Neural-network predictions for real and hypothetical materials

film of TlAlF₄(001) on BeAl₂O₄(010)
functional: ML-r2SCAN+rVV10
remark: this method failed a lab check
work of separation per unit area: 0.5 J m-2

film of RbHoSe₂(0001) on SrCN₂(011̄2)
functional: ML-r2SCAN+rVV10
remark: this method failed a lab check
work of separation per unit area: 0.2 J m-2

film of Al(100) on Si₂CN₄(100)
functional: ML-r2SCAN+rVV10
remark: this method failed a lab check
work of separation per unit area: 1.2 J m-2

film of Pd(111) on Ti₂Hf(0001) [R3̄m]
functional: ML-r2SCAN+rVV10
remark: this method failed a lab check
work of separation per unit area: 5.7 J m-2

film of NiBr₂(0001) on rhombohedral Al₂O₃(0001)
functional: ML-r2SCAN+rVV10
remark: this method failed a lab check
work of separation per unit area: 0.4 J m-2

R-3 CaSnO3(01-12) on I4/mmm WSi2(110)
functional: ML-r2SCAN+rVV10
remark: this method failed a lab check
work of separation per unit area: 1.9 J m-2

P31c Si3N4(10-10) on R-3m Ba3P2O8(0001)
functional: ML-r2SCAN+rVV10
remark: this method failed a lab check
work of separation per unit area: 1.7 J m-2

film of OsP₂(001) on WS₂(0001)
functional: ML-r2SCAN+rVV10
remark: this method failed a lab check
work of separation per unit area: 0.7 J m-2

film of KLaO₂(101̄4) on MgO(100)
functional: ML-r2SCAN+rVV10
remark: this method failed a lab check
work of separation per unit area: 0.6 J m-2

film of PbCl₂(001) on HfB₂(101̄1)
functional: ML-r2SCAN+rVV10
remark: this method failed a lab check
work of separation per unit area: 0.9 J m-2

Fm-3m CaSe(100) on C2/c LiTa3O8(010)
functional: ML-r2SCAN+rVV10
remark: this method failed a lab check
work of separation per unit area: 0.9 J m-2

film of Mo₂C(010) on YNi₂(100)
functional: ML-r2SCAN+rVV10
remark: this method failed a lab check
work of separation per unit area: 4.2 J m-2

film of Si₂N₂O(010) on trigonal Si₃N₄(101̄0)
functional: ML-r2SCAN+rVV10
remark: this method failed a lab check
work of separation per unit area: 3.6 J m-2

film of LaLuO₃(100) on Pb₂O₃(101̄)
functional: ML-r2SCAN+rVV10
remark: this method failed a lab check
work of separation per unit area: 1.6 J m-2

Fm-3m Ir2P(110) on P4mm BaTiO3(110)
functional: ML-r2SCAN+rVV10
remark: this method failed a lab check
work of separation per unit area: 1.4 J m-2

film of ZnSe(100) on Ru(0001)
functional: ML-r2SCAN+rVV10
remark: this method failed a lab check
work of separation per unit area: 2.4 J m-2

film of AgTaF₆(110) on BeS(110)
functional: ML-r2SCAN+rVV10
remark: this method failed a lab check
work of separation per unit area: 0.7 J m-2

R-3m NaErS2(10-14) on Fm-3m LaP(100)
functional: ML-r2SCAN+rVV10
remark: this method failed a lab check
work of separation per unit area: 0.8 J m-2

film of VH₂(110) on YZn(100), lattice match 3
functional: ML-r2SCAN+rVV10
remark: this method failed a lab check
work of separation per unit area: 2.8 J m-2

Fm-3m RbF(100) on I4/mmm Ba2ZrO4(001)
functional: ML-r2SCAN+rVV10
remark: this method failed a lab check
work of separation per unit area: 0.6 J m-2

film of cubic ZrO₂(111) on AlGaAs₂(100) [zincblende (110)], lattice match 2
functional: ML-r2SCAN+rVV10
remark: this method failed a lab check
work of separation per unit area: 1.0 J m-2

film of Ti₄O₅(001) on YF₃(111)
functional: ML-r2SCAN+rVV10
remark: this method failed a lab check
work of separation per unit area: 1.1 J m-2

film of ScAs(100) on Y₃Ge₅(011)
functional: ML-r2SCAN+rVV10
remark: this method failed a lab check
work of separation per unit area: 1.1 J m-2

film of perovskite CaSnO₃(100) on Cu(100)
functional: ML-r2SCAN+rVV10
remark: this method failed a lab check
work of separation per unit area: 1.7 J m-2

film of monoclinic HfO₂(101̄) on KNdTe₂(0001)
functional: ML-r2SCAN+rVV10
remark: this method failed a lab check
work of separation per unit area: 0.4 J m-2

film of Ti₂AlC(0001) on Ti₂GaC(0001)
functional: ML-r2SCAN+rVV10
remark: this method failed a lab check
work of separation per unit area: 4.9 J m-2

I4/mmm Rb2HgO2(001) on I4/mcm SrS2(112), fit 3
functional: ML-r2SCAN+rVV10
remark: this method failed a lab check
work of separation per unit area: 0.5 J m-2

film of Zn(0001) on PtSi(011)
functional: ML-r2SCAN+rVV10
remark: this method failed a lab check
work of separation per unit area: 1.6 J m-2

film of BaNiF₆(112̄0) on CaGa₄O₇(100)
functional: ML-r2SCAN+rVV10
remark: this method failed a lab check
work of separation per unit area: 0.9 J m-2

film of Li(100) on Sb₂TeSe₂(0001)
functional: ML-r2SCAN+rVV10
remark: this method failed a lab check
work of separation per unit area: 1.4 J m-2

film of FeNi₃(110) on NaCl(100)
functional: ML-r2SCAN+rVV10
remark: this method failed a lab check
work of separation per unit area: 0.7 J m-2

film of Ho(0001) on NaI(100)
functional: ML-r2SCAN+rVV10
remark: this method failed a lab check
work of separation per unit area: 0.5 J m-2